Values estimated by a neural network.

ZrAgRbS3 (space group Cmcm, #63) by ML-r2SCAN+rVV10 => predicted E_gap 1.06 eV
Sb2Bi2Te3 (space group R-3m, #166), (10-17) slab by ML-r2SCAN+D4 => surface energy γ 0.36 J m-2
glassy In22As11Te59S8 by ML-r2SCAN with HSE06's shift (remark: a learned potential made the glass; this method failed a lab check) => predicted Tauc gap 0.81 eV
zinc-blende AlSb (110) grown on α-Ti2Se (100) by ML-r2SCAN+rVV10 (remark: this method failed a lab check) => work of separation per unit area 1.76 J m-2
Nb3SbSe4 (space group I-42m), Sb and Nb on each other's sites, charge: 0 by ML-r²SCAN => site-exchange energy for two neighboring atoms 3.19 eV
V2Ti4Ge3C3 (space group C2/c, #15) by ML-r²SCAN => plasma frequency ωp 3.46 eV
TiSc2SrS6 (space group R-3, #148) by ML-r2SCAN and PBEsol+U => high-frequency relative permittivity 8.3
Ga6Te6Ir2Os3 (space group P-1, #2) by ML-HSE06 => high-frequency relative permittivity 14.6
KNb0.25Sb0.75O3/KNbO3 interface, strained to GdScO3 (001) by an ML model of a dielectric-dependent hybrid with spin–orbit coupling (remark: this method failed a lab check) => conduction-band offset (KNbO3 minus KNb0.25Sb0.75O3) 0.22 eV
I41/amd Sn(100) on Fm-3m ZrN(100) by ML-r2SCAN+rVV10 (remark: this method failed a lab check) => work of separation per unit area 1.41 J m-2
glassy In7Ge13Si16Se64 by ML-r2SCAN with HSE06's shift (remark: a learned potential made the glass; this method failed a lab check) => predicted Tauc gap 1.79 eV
In3ScC3 (space group P63/mmc, #194), (10-12) slab, from the bulk band edges by ML-r²SCAN => VBM depth below vacuum 4.15 eV
Au2TlF12 (space group P-1, #2) by ML-HSE06 => high-frequency relative permittivity 2.92
Ru2TbB2 (space group I4/mmm, #139) by ML-r²SCAN => resistivity ρ at 300 K 24.6 uOhm cm
Co2As (space group Pnma), Co and As on each other's sites, charge: 0 by ML-r²SCAN => site-exchange energy for two neighboring atoms 2.53 eV
FeRbS2 (space group C2/c, #15) by ML-r2SCAN+rVV10 => κL (avg., isotopically pure, 300 K, r2SCAN-BTE) 1.95 W/m-K
ZnY2Te (space group Cmcm, #63) by ML-r²SCAN => predicted E_gap 0.00 eV
CsSiP2O7F (space group P21, #4) by ML-r²SCAN (remark: without LO-TO splitting) => maximum zone-center phonon frequency (no LO-TO splitting) 1269 cm-1
La4SbAs2Pd2RhO15 (space group P21/c, #14) by ML-r²SCAN => bulk modulus B0 135 GPa
face-centered cubic palladium, single copper impurity atom by ML-r²SCAN => ΔH_sol (elemental solute reference) -0.19 eV
Mn2BaF6 (space group I4/mmm, #139) by ML-r2SCAN+U => enthalpy of formation -3.36 eV per atom
InBr3O9 (space group P63, #173) by ML-r²SCAN => enthalpy of formation -0.23 eV per atom
BL PbBi2Te4 by ML-r2SCAN+rVV10 (remark: this method failed a lab check) => separation energy per unit area 0.307 J m-2
In0.75Al0.25As0.75Sb0.25/Al0.875Ga0.125As0.5Sb0.5 interface, strained to GaSb (110) by ML-HSE06 with spin–orbit coupling (remark: this method failed a lab check) => valence-band offset (In0.75Al0.25As0.75Sb0.25 minus Al0.875Ga0.125As0.5Sb0.5) 0.04 eV
GaMg6Sb2P3N8 (space group P1, #1) by ML-r²SCAN => predicted E_gap 1.20 eV
R-3 CaPtF6(01-12) on P63/mmc WSe2(0001) by ML-r2SCAN+rVV10 (remark: this method failed a lab check) => work of separation per unit area 0.22 J m-2
ZnCdTe (Zn content 75%)/In0.4375Ga0.5625As0.75Sb0.25 interface, strained to InAs (001) by ML-HSE06 with spin–orbit coupling (remark: this method failed a lab check) => valence-band offset (Zn0.75Cd0.25Te minus In0.4375Ga0.5625As0.75Sb0.25) -0.35 eV
Rh6PdSn2Nb2 (space group C2/m, #12) by ML-r²SCAN => resistivity ρ at 300 K 57 uOhm cm
Ti3Cu2O8 (space group C2/m, #12) by ML-r²SCAN (remark: without LO-TO splitting) => maximum zone-center phonon frequency (no LO-TO splitting) 719 cm-1
Pt3Sc2Si (space group P-3m1, #164) by ML-r²SCAN => modulus of rigidity 31.6 GPa
AlBa2H6 (space group I4/mmm, #139), (1 1 4) slab by ML-r²SCAN => surface energy γ 0.46 J m-2
Cd3Ti gate on amorphous HfO2 by ML-r²SCAN (remark: a learned potential made the glass; this method failed a lab check) => effective metal work function 3.60 eV